These calculated values have been blurred a little, so none is exact.

[approximate r2SCAN (VASP, unrelaxed)] The electron Schottky barrier shift Δφ_Bn for the B-doped a-Ti₀.₅₀Si₀.₅₀/Si contact (wide-cell sample 6, dopant on Si site 5 in plane 2, with 4 Si neighbors) is 0.15 eV.
For the work of separation without relaxation of 1L-WS₂/hafnium(10-10) (remark: the sheet didn't stay whole), approximate r2SCAN+rVV10 yields about 5.95 J m⁻².
Approximate DFT (r2SCAN) puts the segregation energy normalised per defect for the W Σ9(114) GB with P and C interstitials at sites 1 and 3, respectively at -2.20 eV.
The approximate DFT (r2SCAN) data give the conduction band offset E_c(Si₀.₇₅Ge₀.₂₅) − E_c(Si) for the interface of Si0.75Ge0.25 on Si(110) (remark: the alloy is an ordered stand-in) as -0.2 eV.
In approximate DFT (r2SCAN), the energy change on moving the impurity from bulk germanium to the interface associated with carbon occupying Ge or Si lattice sites at the interface of germanium on (111)-oriented silicon (incorporated dose: 1.95x10^14 at/cm2) is -0.26 eV.
Density functional theory with approximate DFT (r2SCAN) puts the most negative segregation energy for a solid solution of hydrogen in titanium at a temperature of 750 K at about -0.52 eV.
If approximate hybrid DFT (HSE06) is used for B migration by the vacancy mechanism in Si (Fd-3m, diamond-cubic, on Si's site, paired with a vacancy of Si, charge 0, unpaired electrons: 1), the resulting maximum E_saddle among steps that move the dopant is about 1.9 eV.
For reference, the approximate DFT (r2SCAN) most negative segregation energy for a solid solution of iridium in copper at a temperature of 750 K is -0.1 eV.
